Machine-learning estimates, not calculations

| crystal | theory | remark | work of separation [J/m²] |
|---|---|---|---|
| CaTiO3 (100)/Ba3SiO5 (112) stack | ML-predicted r²SCAN+rVV10 | - | 0.65 |
| I4/mmm Pt2Si(100) on C2/m Ni3Sn4(001) | ML-predicted r²SCAN+rVV10 | - | 2.6 |
| Pm-3m ThRh3(110) on R-3c AlF3(10-14) | ML-predicted r²SCAN+rVV10 | this method failed a lab check: work of separation | 1.16 |
| body-centered cubic W (100)/Sb (0001) stack | ML-predicted r²SCAN+rVV10 | - | 2.77 |